Estimates, from a fitted model

# ML-estimated band gap [eV]; ML-estimated bulk modulus [GPa]
Hg3Sb2(SeCl4)2 | 3.16, 19
Mg0.6Ba0.4Y2Te5O14 | 3.85, 51
V6Cu3SbP3O19 | 1.22, 130
Nd2PMnO6 | 3.35, 150
Ho3Fe5O12 | 1.94, 160
BaLu2WSe6 | 0.91, 50
Cu8B5O15F | 2.40, 100
CsBi0.9B0.1O2 | 2.80, 26
Li0.92EuAg0.08PSe4 | 1.97, 29
Ag0.125K1.125Bi7.25Pb3.5Se15 | 0.50, 42
Sc1.76Sb0.24S3 | 1.71, 69
ScO0.1N0.9 | 1.50, 210
RuSi0.34Ge0.66 | 0.22, 190
Mg0.99Zr0.01S | 5.06, 76
Sr2MnO0.3Cl3.7 | 3.87, 39
BaPdIBr3O12 | 2.24, 25
Ba2MgP2 | 1.37, 40
Co(SnP)3 | 0.48, 80
Ce2Mn3Sb4S12 | 1.06, 43
Zn2Te3S8 | 1.81, 25
Sr2CoSi2Se7 | 2.00, 40
LiScSiS4 | 2.92, 49
MgBr0.03O0.97 | 7.64, 150
Sr3Ti2(SiO4)3 | 1.53, 120